ML-DFT-r2SCAN predicts that rhombohedral Ir3CrNa4S8 in R-3m, no. 166 has an effective mass of holes of 2.0 mₑ.
ML-r2SCAN+rVV10 predicts that orthorhombic BiAsS3 in Pna21, no. 33 has an effective mass of holes of 1.2 mₑ.